Rough figures, taken from calculations and perturbed at random

Within approximate HSE06, one S atom in place of a host As atom with S substituting for As as its nearest neighbour in zinc-blende GaAs (remark: the host may rearrange around S_As–S_As(0)) is found to have a position of the +2/0 level above the VBM of 1.12 eV.
Within approximate HSE06, a complex of B at a Si site and Cl replacing a C atom in 4H-SiC is found to have a binding energy of the neutral pair of 4.7 eV.